Estimated by a model fitted to DFT

[ML-r²SCAN+rVV10] tetragonal Mo2B (001) on top of fcc Al (100): work of separation = 4.47 J/m²